Approximate values: calculated results with some random noise added.

[approximate DFT-r2SCAN] The migration barrier (in all three dimensions) for F migration by the interstitial mechanism in Cu2O (Pn-3m, cuprite, charge -1) (remark: The lowest form's or the saddle's largest moves, in the smaller cell and then in HSE06, add up to over 0.8 Å, so HSE06's value is less sure) is about 0.0 eV.
For reference, the approximate DFT-r2SCAN migration barrier (in all three dimensions) for sulfur hopping between interstitial positions in zincblende InP (No. 216, q=0) is about 0.8 eV.
Our approximate DFT-r2SCAN estimate of the migration barrier (along [0 1 0]) for La migration by the vacancy mechanism in Al2O3 (C2/m, θ-phase, on Al's site, paired with a vacancy of Al, charge -3) (remark: The r2SCAN search in the smaller supercell gave a path whose top lies 0.3 eV above this path's highest saddle in that same cell) is about 3.0 eV.
For sulfur hopping between interstitial positions in bixbyite Sc2O3 (No. 206, q=+2), approximate DFT-r2SCAN gives the migration barrier (in all three dimensions) as 1.0 eV.
Evaluating the migration barrier (along [1 0 0]) for manganese hopping between interstitial positions in ordered ferroelectric HfZrO4 (No. 7, q=0, unpaired electrons: 1) (remark: If the spin changes on the way, to 3 unpaired electrons, the barrier in r2SCAN could be as low as 1.76 eV; If the spin changes on the way, to 3 unpaired electrons, the barrier in HSE06 could be as low as 1.50 eV) with approximate DFT-HSE06 gives about 2.20 eV.
In the approximate DFT-HSE06 description of As migration by the interstitial mechanism in HfO2 (Pca21, polar orthorhombic, charge -1), the migration barrier (along [1 0 0]) is 0.52 eV.
For a system consisting of zirconium hopping between interstitial positions in polar orthorhombic HfO2 (No. 29, q=+4) (remark: r2SCAN's barrier changed by +0.48 eV from the smaller supercell to the larger, so it may not be converged in the cell's size), the approximate DFT-r2SCAN migration barrier (along [0 0 1]) is about 3.11 eV.
For reference, the approximate DFT-r2SCAN migration barrier (in all three dimensions) for P migration by the interstitial mechanism in GaAs (F-43m, zinc-blende, charge +1) is 0.99 eV.
In approximate DFT-HSE06, the migration barrier (along [0 0 1]) associated with gold hopping between interstitial positions in zircon-type HfSiO4 (No. 141, q=+1) is about 0.49 eV.
